Properties predicted by machine learning for real and hypothetical materials

| Crystal | Symmetry | Case | Theory | Remark | Result |
|---|---|---|---|---|---|
| nickel (Ni) | #223 | single copper impurity atom | ML-r2SCAN | - | enthalpy of solution from the pure element 0.17 eV |
| cubic TaN (100) with an InSe (0001) (P63/mmc) overlayer | - | - | ML-r2SCAN+rVV10 | this method failed a lab check | ideal work of separation (W_sep) 0.80 J m⁻² |